- tetragonal CoSn3Pt4 intermetallic (I4/mmm): ML-r²SCAN reflectance (650 nm) 61 %
- Pt5Cu2Si (Pbam): ML-r²SCAN reflectance (650 nm) 65 %
- tetragonal zirconium molybdenum antimonide (Zr2MoSb) (P4/mmm): ML-r²SCAN reflectance (650 nm) 54 %
- cubic yttrium rhodium phosphide (Y4Rh7P6) (Im-3m): ML-r²SCAN reflectance (650 nm) 51 %
- Sr7Zn6Cu5Ge21 (R32): ML-r²SCAN reflectance (650 nm) 53 %
- cubic La12Mn4Ni2Ag9 intermetallic (F-43m): ML-r²SCAN reflectance (650 nm) 59 %
- orthorhombic Fe6Ni4Pt5 intermetallic (Pmmm): ML-r²SCAN reflectance (650 nm) 63 %
- tetragonal Ti3Ag28Sb7Se11 (P4/mmm): ML-r²SCAN reflectance (650 nm) 46 %